Properties predicted by machine learning for real and hypothetical materials

ML-r2SCAN+rVV10 predicts that P42/mnm CoGa3(111) on Fm-3m BaTe(100) (remark: this method failed a lab check) has an interface separation energy of 0.78 J m⁻².
ML-r2SCAN+rVV10 predicts that SiC(110) (F-43m)/BeO(10-10) (P63mc), fit 2 (remark: this method failed a lab check) has an interface separation energy of 1.15 J m⁻².
ML-r2SCAN+rVV10 gives CdZnTe2(100) (P-4m2) [zincblende (110)]/ZnSb(001) (Pbca) (remark: this method failed a lab check) an interface separation energy of 0.49 J m⁻².
ML-r2SCAN+rVV10 predicts that BaCu2O2(100) (I41/amd)/CaF2(110) (Fm-3m) (remark: this method failed a lab check) has an interface separation energy of 0.84 J m⁻².
ML-r2SCAN+rVV10 gives LiCl(100) (Fm-3m)/Cr2O3(01-12) (R-3c), fit 2 (remark: this method failed a lab check) an interface separation energy of 1.05 J m⁻².
ML-r2SCAN+rVV10 gives Fm-3m LiF(100) on P-3m1 SrMg2As2(0001), fit 2 (remark: this method failed a lab check) an interface separation energy of 0.44 J m⁻².
ML-r2SCAN+rVV10 gives Cmcm SnSe(010) on I-43d Bi4Ge3O12(110) (remark: this method failed a lab check) an interface separation energy of 0.62 J m⁻².
ML-r2SCAN+rVV10 gives Sn(101) (I41/amd)/Sb2Te(0001) (P-3m1) (remark: this method failed a lab check) an interface separation energy of 0.54 J m⁻².
ML-r2SCAN+rVV10 predicts that WS2(0001) (P63/mmc)/Y2O3(110) (Ia-3) (remark: this method failed a lab check) has an interface separation energy of 0.44 J m⁻².
ML-r2SCAN+rVV10 predicts that ScAl3N4(010) (Cm) [wurtzite (11-20)]/Ta2N(0001) (P-31m) (remark: this method failed a lab check) has an interface separation energy of 3.59 J m⁻².
ML-r2SCAN+rVV10 gives GaSb(110) (F-43m)/RbLaO2(10-14) (R-3m) (remark: this method failed a lab check) an interface separation energy of 0.46 J m⁻².
ML-r2SCAN+rVV10 predicts that Pm-3m PbTiO3(100) on P4bm Ba2TiSi2O8(100) (remark: this method failed a lab check) has an interface separation energy of 1.18 J m⁻².
ML-r2SCAN+rVV10 gives Rb2P3(111) (Fmmm)/FeGa3(101) (P42/mnm) (remark: this method failed a lab check) an interface separation energy of 0.88 J m⁻².
ML-r2SCAN+rVV10 gives Pm-3m TbHg(100) on Pm-3m BaSnO3(110), fit 2 (remark: this method failed a lab check) an interface separation energy of 4.09 J m⁻².
ML-r2SCAN+rVV10 predicts that TlSbTe2(0001) (R-3m)/LaRhO3(001) (Pnma) (remark: this method failed a lab check) has an interface separation energy of 0.81 J m⁻².
ML-r2SCAN+rVV10 gives HgI2(001) (P42/nmc)/PdP2O6(210) (Pmna) (remark: this method failed a lab check) an interface separation energy of 0.44 J m⁻².
ML-r2SCAN+rVV10 gives Fm-3m BaTe(100) on P21/m Bi2In4S9(100) (remark: this method failed a lab check) an interface separation energy of 0.36 J m⁻².
ML-r2SCAN+rVV10 predicts that Co(110) (Fm-3m)/IrO2(110) (P42/mnm) (remark: this method failed a lab check) has an interface separation energy of 3.17 J m⁻².
ML-r2SCAN+rVV10 gives F-43m ZnSe(111)A on P-3m1 CaCd2As2(0001) (remark: this method failed a lab check) an interface separation energy of 0.86 J m⁻².
ML-r2SCAN+rVV10 predicts that TaC(100) (Fm-3m)/HfO2(110) (Fm-3m) (remark: this method failed a lab check) has an interface separation energy of 1.65 J m⁻².
ML-r2SCAN+rVV10 predicts that Na(100) (Im-3m)/ScRh3(100) (Pm-3m) (remark: this method failed a lab check) has an interface separation energy of 1.72 J m⁻².
ML-r2SCAN+rVV10 predicts that RbErS2(0001) (R-3m)/Bi2Te3(0001) (R-3m) (remark: this method failed a lab check) has an interface separation energy of 0.23 J m⁻².
ML-r2SCAN+rVV10 predicts that NiGe(001) (Pnma)/SrPtF6(01-12) (R-3) (remark: this method failed a lab check) has an interface separation energy of 0.97 J m⁻².
ML-r2SCAN+rVV10 predicts that Sn(101) (I41/amd)/AuZn(100) (Pm-3m) (remark: this method failed a lab check) has an interface separation energy of 1.77 J m⁻².